| formula | space group | functional | energy spacing of the two uppermost valence bands [eV] |
|---|---|---|---|
| Cd15Te4Se3S8 | No. 160 | ML-r2SCAN+rVV10 | 0.000 |